Output of a DFT surrogate

We ran ML-r²SCAN with HSE06's shift on amorphous Hf72Ti17Al5C6 oxide (remark: a learned potential made the glass; this method failed a lab check) and found that its estimated Tauc gap is 4.30 eV.
When a-(La2O3)0.538(BaO)0.292(HfO2)0.169 is calculated with ML-r²SCAN with HSE06's shift (remark: a learned potential made the glass; this method failed a lab check), the estimated Tauc gap is 4.79 eV.
When amorphous Y90Hf6Nb4 oxide is calculated with ML-r²SCAN with HSE06's shift (remark: a learned potential made the glass; this method failed a lab check), the estimated Tauc gap is 4.82 eV.
We ran ML-r²SCAN with HSE06's shift on a-Ba0.84Zr0.16O0.917N0.162 (remark: a learned potential made the glass; this method failed a lab check) and found that its estimated Tauc gap is 2.92 eV.
When a-Ge23As25Se28S24 is calculated with ML-r²SCAN with HSE06's shift (remark: a learned potential made the glass; this method failed a lab check), the estimated Tauc gap is 1.54 eV.
We ran ML-r²SCAN with HSE06's shift on a-(SiO2)0.698(B2O3)0.093(La2O3)0.07(SrO)0.14 (remark: a learned potential made the glass; this method failed a lab check) and found that its estimated Tauc gap is 6.63 eV.
We ran ML-r²SCAN with HSE06's shift on amorphous Sb35Hf7Te58 (remark: a learned potential made the glass; this method failed a lab check) and found that its estimated Tauc gap is 0.78 eV.
We ran ML-r²SCAN with HSE06's shift on a-(ZrO2)0.627(Ta2O5)0.183(GeO2)0.189 (remark: a learned potential made the glass; this method failed a lab check) and found that its estimated Tauc gap is 4.94 eV.
We ran ML-r²SCAN with HSE06's shift on amorphous Sb22Nb10Se59Te9 (remark: a learned potential made the glass; this method failed a lab check) and found that its estimated Tauc gap is 1.14 eV.
When a-(TeO2)0.8(WO3)0.2 is calculated with ML-r²SCAN with HSE06's shift (remark: a learned potential made the glass; this method failed a lab check), the estimated Tauc gap is 3.51 eV.
We ran ML-r²SCAN with HSE06's shift on amorphous La74Cu19Ge7 oxide (remark: a learned potential made the glass; this method failed a lab check) and found that its estimated Tauc gap is 4.23 eV.
We ran ML-r²SCAN with HSE06's shift on amorphous Si74B16Al10 oxynitride with 50% N (remark: a learned potential made the glass; this method failed a lab check) and found that its estimated Tauc gap is 5.11 eV.
We ran ML-r²SCAN with HSE06's shift on a-(ZrO2)0.582(SiO2)0.398(La2O3)0.02 (remark: a learned potential made the glass; this method failed a lab check) and found that its estimated Tauc gap is 5.45 eV.
When amorphous Al35Si28Ti22B15 oxide is calculated with ML-r²SCAN with HSE06's shift (remark: a learned potential made the glass; this method failed a lab check), the estimated Tauc gap is 4.49 eV.
We ran ML-r²SCAN with HSE06's shift on amorphous La59Sc35Si6 oxide (remark: a learned potential made the glass; this method failed a lab check) and found that its estimated Tauc gap is 5.23 eV.
We ran ML-r²SCAN with HSE06's shift on a-In24Ge17Se59 (remark: a learned potential made the glass; this method failed a lab check) and found that its estimated Tauc gap is 1.30 eV.